ML-r2SCAN+rVV10 predicts that triclinic HgS2C2N2 [P-1, triclinic] (remark: without LO-TO splitting) has a highest Γ-point phonon frequency of 2150 cm-1. ML-r2SCAN+U predicts that orthorhombic HfCoCa2O5 [Ima2, orthorhombic] (remark: without LO-TO splitting) has a highest Γ-point phonon frequency of 761 cm-1. ML-DFT-r2SCAN gives tetragonal Ta6RaO12 [P4/n, tetragonal] (remark: without LO-TO splitting) a highest Γ-point phonon frequency of 793 cm-1. ML-DFT-r2SCAN gives CaGaF5 [P6422] (remark: without LO-TO splitting) a highest Γ-point phonon frequency of 606 cm-1. ML-DFT-r2SCAN gives ScCu2 [Imma] (remark: without LO-TO splitting) a highest Γ-point phonon frequency of 257 cm-1. ML-HSEsol gives monoclinic AuHgSrYS4 [P2/m, monoclinic] (remark: without LO-TO splitting) a highest Γ-point phonon frequency of 384 cm-1. ML-DFT-r2SCAN gives MnPd5Ga [P4/mmm] (remark: without LO-TO splitting) a highest Γ-point phonon frequency of 232 cm-1. ML-DFT-HSE06 predicts that cubic W3La2O12 [P2_13, cubic] (remark: without LO-TO splitting) has a highest Γ-point phonon frequency of 1019 cm-1. ML-r2SCAN+rVV10 predicts that trigonal Gd2SiAt2 [P-3m1, trigonal] (remark: without LO-TO splitting) has a highest Γ-point phonon frequency of 248 cm-1. ML-r2SCAN+U gives hexagonal C10H13N3O7 [P6_3mc, hexagonal] (remark: without LO-TO splitting) a highest Γ-point phonon frequency of 3368 cm-1. ML-DFT-r2SCAN gives rhombohedral ZrLa3N4 [R-3m, rhombohedral] (remark: without LO-TO splitting) a highest Γ-point phonon frequency of 523 cm-1. ML-DFT-r2SCAN gives monoclinic NbZrBi3O9 [P2_1, monoclinic] (remark: without LO-TO splitting) a highest Γ-point phonon frequency of 840 cm-1. ML-DFT-r2SCAN predicts that orthorhombic Li2KP [Pmmn, orthorhombic] (remark: without LO-TO splitting) has a highest Γ-point phonon frequency of 476 cm-1. ML-DFT-r2SCAN gives triclinic Ti2Sr5N6 [P-1, triclinic] (remark: without LO-TO splitting) a highest Γ-point phonon frequency of 776 cm-1. ML-r2SCANh gives orthorhombic CuLuSe2 [Pnma, orthorhombic] (remark: without LO-TO splitting) a highest Γ-point phonon frequency of 233 cm-1. ML-HSEsol gives orthorhombic SnPb2S2Cl2 [Cmc2_1, orthorhombic] (remark: without LO-TO splitting) a highest Γ-point phonon frequency of 271 cm-1. ML-r2SCAN+U predicts that cubic NiCsF3 [Pm-3m, cubic] (remark: without LO-TO splitting) has a highest Γ-point phonon frequency of 372 cm-1. ML-r2SCAN+U predicts that monoclinic Fe4ScLa3O12 [Pm, monoclinic] (remark: without LO-TO splitting) has a highest Γ-point phonon frequency of 669 cm-1. ML-r2SCAN+U gives monoclinic Cr2MgO4 [C2, monoclinic] (remark: without LO-TO splitting) a highest Γ-point phonon frequency of 667 cm-1. ML-r2SCAN+rVV10 predicts that triclinic SrSbCuSe2S [P-1, triclinic] (remark: without LO-TO splitting) has a highest Γ-point phonon frequency of 300 cm-1. ML-r2SCAN+rVV10 predicts that hexagonal Ag2Sr3S4 [P6_3mc, hexagonal] (remark: without LO-TO splitting) has a highest Γ-point phonon frequency of 289 cm-1. ML-DFT-r2SCAN gives CaSO4 [Cmcm] (remark: without LO-TO splitting) a highest Γ-point phonon frequency of 1208 cm-1. ML-DFT-r2SCAN predicts that triclinic Ti3MgLa2Zn2O12 [P1, triclinic] (remark: without LO-TO splitting) has a highest Γ-point phonon frequency of 785 cm-1. ML-DFT-r2SCAN gives monoclinic CuAsP [P2_1/c, monoclinic] (remark: without LO-TO splitting) a highest Γ-point phonon frequency of 424 cm-1.